Learned estimates of DFT results for possibly hypothetical materials (not calculations)

With ML-r²SCAN+rVV10, we obtain for the cesium rubidium silver sulfide CsRb3Ag6S5 in P31m a m*h,∥c of 7 m_0.
Calculations on a-Si–C (24 at.% Si and 76 at.% C, density 2.266 g/cm³) with ML-r²SCAN+rVV10 (remark: a learned potential made the glass; the potential biases the coordination) yield an average number of nearest neighbors per atom of 3.
With ML-r²SCAN, we obtain for the Pd-Cu compound PdCu in Pm-3m a vibrational contribution to the free energy at 100 K of 23 meV per atom.
With ML-r²SCAN, we obtain for the barium lead oxide Ba2PbO3 in P213 an energy spacing of the two uppermost valence bands of 0.00 eV.